Formula & Method & Remark & Static dielectric constant \\
\hline
amorphous W76N10Ta9Si5 oxide & ML-r2SCAN & a learned potential made the glass & 12.0 \\
a-Hf0.54Ti0.46O1.455N0.364 & ML-r2SCAN & a learned potential made the glass & 25.9 \\
amorphous 56.8SrO-29.5SiO2-13.6Al2O3 (mol%) & ML-r2SCAN & a learned potential made the glass & 9.9 \\
amorphous Zn46Ge29Si25 oxide & ML-r2SCAN & a learned potential made the glass & 8.6 \\
amorphous 85Ta2O5·15Bi2O3 & ML-r2SCAN & a learned potential made the glass & 20.9 \\
amorphous 71GeO2·29HfO2 & ML-r2SCAN & a learned potential made the glass & 9.1 \\
amorphous Ti58B23Zr19 oxide & ML-r2SCAN & a learned potential made the glass & 21.2 \\
amorphous 56.8In2O3-12.7Ga2O3-18.6SiO2-11.9HfO2 (mol%) & ML-r2SCAN & a learned potential made the glass & 14.4 \\